* trigonal LaAcO2S in P3m1, V(O) migration, ion charge: -2, path: the easiest: ML-r2SCAN+U on a learned potential's paths migration barrier 0.92 eV
* amorphous Ge21Se33Ba23S23: ML-r2SCAN+rVV10 (remark: a learned potential made the glass) formation energy -0.98 eV/atom
* KAuS in Cmcm: ML-r2SCAN+rVV10 bulk modulus 23.0 GPa
* tetragonal Ca3RuZn2 in I41/amd: ML-r2SCAN plasma frequency 3.17 eV
* tetragonal NbCo6Ag in P4/mmm: ML-r2SCAN shear modulus 67 GPa
* TiAl(101) on top of Si-terminated W5Si3(110): ML-r2SCAN+rVV10 (remark: this method failed a lab check) work of separation 3.49 J/m²
* trigonal Sr3Nb2CoMoO11 in P-3m1: ML-r2SCAN+U bulk modulus 181 GPa
* orthorhombic Ag2BeGeS4 in Pmn21, V(Be)^0, Be-rich: ML-r2SCAN formation energy 3.46 eV
* rhombohedral V3WS8 in R3m: ML-r2SCAN+rVV10 shear modulus 33.3 GPa
* LiPr2C2N2O2F3 in C2/c: ML-r2SCAN+rVV10 bulk modulus 98 GPa
* CdIn2Cl6 in P312: ML-r2SCAN+rVV10 mean electron effective mass 0.64 m_e
* rhombohedral PdCoO2(0001)/trigonal Sm2O2S(01-11): ML-r2SCAN+rVV10 with HSE06 band edges (remark: this method failed a lab check; 4f levels left out) electron barrier 1.47 eV
* amorphous Sb34Ge12S54: ML-r2SCAN (remark: a learned potential made the glass) static dielectric constant 16.4
* rhombohedral Na2TlTaNb2O6 in R3m, temperature: 300: ML-r2SCAN mean lattice thermal conductivity with one isotope of each element at 300 K by the Boltzmann equation in r2SCAN 12.7 W/(m K)
* trigonal Ga2Ge2TeSeO10 in P321, 300 K: ML-r2SCAN isotopically pure lattice thermal conductivity 3.9 W/(m K)
* Ge0.90625Sn0.09375/In0.1875Al0.25Ga0.5625As0.4375P0.5625 on GaAs(001): ML-HSE06 + spin-orbit coupling (remark: this method failed a lab check) electron barrier from the first layer into the second 0.34 eV